Estimates for ideal, clean interfaces

Formula & Method & Remark & Work of separation [J/m2] \\
\hline
FeB(210) on TiGe₂(111) & ML-r²SCAN+rVV10 & - & 2.24 \\
Ag₃Sn(100) on Zr₃Al₃C₅(0001) & ML-r²SCAN+rVV10 & - & 2.09 \\
Rh(111) on Ti₅Se₄(110) & ML-r²SCAN+rVV10 & - & 2.58 \\
Pt(100) on AgBr(110) & ML-r²SCAN+rVV10 & this method failed a lab check: work of separation & 1.52 \\
CsAgO(110) on SrMg₂N₂(10-11) & ML-r²SCAN+rVV10 & - & 0.51 \\
Ca(100) on SrZnF₄(001) & ML-r²SCAN+rVV10 & this method failed a lab check: work of separation & 2.12 \\
P(010) on cubic ZnS(100) & ML-r²SCAN+rVV10 & - & 0.37 \\
Fm-3m Au(111) on Fd-3m MgIn2S4(100) & ML-r²SCAN+rVV10 & this method failed a lab check: work of separation & 0.86 \\